crystal	symmetry	functional	result
Ba3Mn2NiO8	P-1	ML-r2SCAN+U	hole effective mass mh* 7 m_0
As3H10C2NO7	No. 2	ML-r2SCAN+rVV10	hole effective mass mh* 8 m_0
Ga2GeSe4	No. 12	ML-HSE06 with spin-orbit coupling where it matters, averaged at 300 K, over all directions	avg. mh* at the HSE06 level 0.30 m_0
tetragonal double perovskite Sr2GaSbO6	-	ML-r2SCAN+U	hole effective mass mh* 1.9 m_0
C16H19IO3S	No. 2	ML-r2SCAN+rVV10	hole effective mass mh* 10 m_0
Be10F10Cl4	No. 14	ML-r2SCAN+rVV10	hole effective mass mh* 3 m_0
AgGaAl4S8	P-42m	ML-r2SCAN+rVV10, without spin-orbit coupling, averaged at 300 K, over all directions	direction-averaged hole mass 1.9 m_0
C3H12NNaO8P2	No. 2	ML-r2SCAN+rVV10	hole effective mass mh* 16 m_0
Ge3As8P4S21	R3	ML-r2SCAN+rVV10	hole effective mass mh* 2.7 m_0
Si14H15FO3Pd	P-1	ML-r2SCAN+rVV10	hole effective mass mh* 2.9 m_0
NbOBr3	No. 5	ML-r2SCAN+rVV10	hole effective mass mh* 2.6 m_0
PbMnI4	No. 12	ML-r2SCAN+rVV10	hole effective mass mh* 1.0 m_0
BaFeAtO6	P312	ML-r2SCAN+U	hole effective mass mh* 10 m_0
AuSnCl6	C2/m	ML-r2SCAN+rVV10	hole effective mass mh* 6 m_0
Ga2P2HF	No. 31	ML-r2SCAN+rVV10	hole effective mass mh* 0.7 m_0
Fe2Se3O8	No. 2	ML-r2SCAN+U	hole effective mass mh* 22 m_0